Neural-network predictions for real and hypothetical materials:

[ML-r2SCAN+rVV10] CuAu (101)/Al-terminated titanium aluminum carbide 312 (0001) interface (remark: this method failed a lab check): interface separation energy = 2.99 J m⁻²
[ML-r2SCAN meta-GGA] K6Ba2Al2Cu14S15 [C2/m]: εs = 11.2
[ML-HSE06 + spin-orbit coupling] Si0.625Ge0.375/Si0.1875Ge0.8125 interface on Si(001) (remark: this method failed a lab check): barrier height for electrons going from Si0.625Ge0.375 to Si0.1875Ge0.8125 = 0.18 eV
[ML-r2SCAN meta-GGA] Sr2PtZn7 [P-4m2, #115]: formation enthalpy = -0.35 eV/atom
[ML-HSE06 hybrid DFT] LaYTi2Si2O10 [P2_1, #4]: predicted bandgap energy = 2.67 eV
[ML-r2SCAN meta-GGA] TiMnIr2(110) [P4/mmm, #123]: electron work function = 4.48 eV
[ML-r2SCAN+rVV10] Ba5Ga6O14 [P2_1/c, #14]: shear modulus = 34.3 GPa
[ML-r2SCAN+rVV10] BiInSe2 [Fd-3m, #227]: K0 = 48.3 GPa
[ML-RPBE] LaCa2Pt(010) [Cmcm, #63]: E_ads of OH (RPBE) = -2.07 eV
[ML-r2SCAN+rVV10 with HSE06 band edges] AlInN2 (110) [wurtzite (10-10)] grown on silicon carbide (110) [F-43m]: barrier height for holes going from AlInN2 to SiC = -0.72 eV
[ML-r2SCAN meta-GGA] Al16Ga12B12O60 glass (remark: a learned potential made the glass): static relative permittivity = 7.8
[ML-r2SCAN meta-GGA] W2TaSi2 [P4/mbm]: room-temperature resistivity = 43.4 μΩ cm